Machine-learning estimates, not calculations

formula, theory, work of separation [J/m²]
NiAs(10-10) grown on Ti3O(0001), estimated r2SCAN+rVV10, 3.7